# Output of a DFT surrogate

When TiAsSe glass (atomic ratio Ti:As:Se = 75:3:22) is calculated with ML-r²SCAN with HSE06's shift (remark: a learned potential made the glass; this method failed a lab check), the predicted Tauc gap is 2.90 eV.